ML-r2SCAN gives the Ni_Si + Si_Ni antisite pair in dinickel silicide (Ni2Si) (space group I4/mmm, tetragonal) (charge: 0) a total energy change on exchanging the positions of two nearby atoms of 2.3 eV.

ML-r²SCAN+U gives the Ni_Ta + Ta_Ni antisite pair in Ta2Ni2O7 (space group P2_1/c, monoclinic) (charge: 0) a total energy change on exchanging the positions of two nearby atoms of 1.8 eV.

ML-r²SCAN+U gives the Tl_Cu + Cu_Tl antisite pair in Cu5TlO3 (space group P-3m1, trigonal) (charge: 0) a total energy change on exchanging the positions of two nearby atoms of 1.2 eV.

ML-r2SCAN predicts that the V–K antisite pair in V5CuK4O15Cl (space group P4, tetragonal) (charge: 0) has a total energy change on exchanging the positions of two nearby atoms of 4.3 eV.